{"formula": "ScGa3O6(111)", "sg": "Ia-3", "case": "from the bulk band edges", "xc": "ML-DFT-r2SCAN", "ionization energy [eV]": 7.31}
{"formula": "Cs2CuO2(10-10)", "sg": "P-3", "case": "from the bulk band edges", "xc": "ML-DFT-HSE06", "ionization energy [eV]": 2.91}
{"formula": "RbNa4Sn3GeSbP4(01-1)", "sg": "P-1", "case": "from the bulk band edges", "xc": "ML-DFT-r2SCAN", "ionization energy [eV]": 3.62}
{"formula": "Ho2OSe2", "sg": "P4/nmm", "case": "(100) surface, from the bulk band edges", "xc": "ML-r2SCAN+rVV10", "remark": "4f levels left out", "ionization energy [eV]": 4.96}